ML estimates for real and hypothetical materials.

With ML-r2SCAN+rVV10, we obtain for orthorhombic Au2O(SO3)2 (space group Pba2, No. 32) a hole mass (along c) of 9.4 m_e.